| Crystal | Symmetry | System | Functional | Remark | Result |
|---|---|---|---|---|---|
| Li2SiO3 | C2/m | - | ML-r2SCANh | - | electronic permittivity 2.87 |
| MgO (100) with a K (100) overlayer | - | - | ML-r2SCAN+rVV10 | this method failed a lab check | work of separation 0.16 J/m² |
| Ir3PdPtCu3 | P4mm | - | ML-DFT (LDA) | - | bulk modulus 276 GPa |
| tetragonal TiGeO4 | #113 | (110) surface plane | ML-r2SCAN+rVV10 | - | surface energy 1.02 J/m2 |
| rhombohedral aluminum rhodium fluoride AlRhF6 | #148 | - | ML-DFT-HSE06 | - | predicted band gap 4.31 eV |
| rhombohedral lanthanum zirconium nitride La3ZrN4 | #166 | (10-11) surface plane | ML-DFT-PBEsol | - | surface energy 1.08 J/m2 |
| ScHf2C3 | P-3m1 | - | ML-DFT-r2SCAN | - | phonon-limited resistivity at 300 K 9.9 μΩ cm |
| monolayer Bi2Te3 on an Au (110) electrode | - | - | ML-r2SCAN+rVV10 | - | unrelaxed work of separation 0.90 J/m² |
| Zr–Nb–La–O glass (18.5 at.% Zr, 11.1 at.% Nb, 2.2 at.% La and 68.2 at.% O) | - | - | ML-DFT-r2SCAN | a learned potential made the glass | static dielectric constant 23.8 |
| cubic calcium scandium oxide (CaSc2O4) | #227 | Sc_i center, at the chemical potential limit most favorable to the defect | ML-r2SCAN with HSE06 band edges | further charges may be stable | formation energy with Fermi level in mid gap -1.51 eV |
| orthorhombic intermetallic Mn2Pd3Zn3 | #47 | - | ML-DFT-r2SCAN | - | shear modulus 52 GPa |
| GaTeSe glass (atomic ratio Ga:Te:Se = 37:43:20) | - | - | ML-r2SCAN+rVV10 | a learned potential made the glass | density 5.17 g/cm³ |